1. zinc tin phosphide (I4̄2d), Tm replacing Zn: ML-r2SCAN with HSE06 band edges (remark: further charges may be stable; 4f levels left out) (+/0) defect level above the top of the valence band 1.6 eV